Ge2ZrO6 (P4_2/mnm, tetragonal) by ML-r²SCAN, quasi-harmonic to first order => mean linear thermal expansion at 300 K by r2SCAN 6 10⁻⁶/K
ZnCo2Cu8Ni (P6_3/mcm, hexagonal) by ML-r²SCAN, quasi-harmonic to first order => mean linear thermal expansion at 300 K by r2SCAN 14 10⁻⁶/K
Cr3Si-type Nb3Rh by ML-r²SCAN, quasi-harmonic to first order => mean linear thermal expansion at 300 K by r2SCAN 6 10⁻⁶/K
LiMn7Co11B60 (P2/m, monoclinic) by ML-r²SCAN, quasi-harmonic to first order => mean linear thermal expansion at 300 K by r2SCAN 6 10⁻⁶/K
Hf7Sc2WN9 (Cmcm, orthorhombic) by ML-DFT (r2SCAN) => mean linear thermal expansion at 300 K 6 ppm/K
Y3W2Zn9 (Immm) by ML-r²SCAN, quasi-harmonic to first order => mean linear thermal expansion at 300 K by r2SCAN 13 10⁻⁶/K
BaMnS3 (Pnma) by ML-DFT (r2SCAN) => mean linear thermal expansion at 300 K 16 ppm/K
PaFeAl2 (Cmcm, orthorhombic) by ML-r²SCAN, quasi-harmonic to first order => mean linear thermal expansion at 300 K by r2SCAN 9 10⁻⁶/K